# Surrogate-model predictions for real and hypothetical materials

Q: What does ML-DFT (r2SCAN) give for NaSb3O8 [P21/c]?
A: The elastic stiffness C66 is 99 GPa.

Task: estimate the ML-r2SCAN+rVV10 result for Ba4Bi5As2 [P2/m].
Answer: elastic stiffness C66 15 GPa